Output of a DFT surrogate for materials that may not exist:

[ML-r²SCAN] amorphous As28Sb17In23Te32 (remark: a learned potential made the glass): static dielectric constant = 30.2